Machine-learned estimates follow: all values approximate what the named method would give, and none is a calculation or measurement. Some random noise has been added.

Here the relaxed interfacial work of separation for Rh(111) deposited over 4.9e14 atoms/cm² of H on MgF2(101) (rutile structure) (remark: this method failed a lab check: a work of adhesion's change between two substrates) is given by ML-predicted r2SCAN+rVV10 as about 0.6 J/m2.
The ML-predicted r2SCAN functional places the relaxed separation work (lower of the values for leaving the impurity on the film or on the substrate) for Sc(0001)/TiSi-ended Ti5Si3(0001) (Mn5Si3 structure) with 10.5 atoms of O per square nanometre between film and substrate (remark: not checked against measurements) at 1.6 J/m².
For Cu(001) on VSi-ended V3Si(001) (A15 structure) with 2.3 Si atoms per square nanometre where the two meet (remark: this method has passed no lab check, and failed one on pairs that react), the ML-predicted r2SCAN+rVV10 work of separation after relaxation is 3.3 J/m2.
For the binding energy (drop in energy from two distant neutral defects to one neutral pair) for an empty Zn lattice site as a nearest neighbour of one Cr atom in place of a host Zn atom in ZnTe (F-43m), the ML-predicted HSE06 value is about 2.16 eV.
If you need the defect-pair binding energy for substitutional F on the Si site directly beside Ag at an interstitial site in Si (Fd-3m) (remark: all defects neutral), ML-predicted HSE06 gives 3.1 eV.
System: P at a site normally held by C and the O interstitial on neighbouring sites in SiC (P63mc); functional: ML-predicted HSE06; complex binding energy (sum of the two neutral formation energies minus that of the neutral pair): 2.2 eV.
With ML-predicted r2SCAN+rVV10, the relaxed film-substrate work of separation for a layer of NiAl(110) on a substrate of TiC(110) (rock salt structure) with 1.1e15 atoms/cm² of Al sandwiched between them (remark: this method has passed no lab check, and failed one on pairs that react) is 2.5 J/m2.
Note that the ML-predicted HSE06 incremental binding energy (separate cluster and interstitial minus the combined complex, all neutral) for the complex formed when an extra Cu atom between lattice sites joins a monovacancy with four Bi substituted in its first shell in silicon is 0.93 eV.
